Surrogate-model predictions

1. AlAsO4(01-12) (P3121)/MgWO4(010) (P2/c) junction: surrogate r2SCAN+rVV10 interface separation energy 0.97 J/m2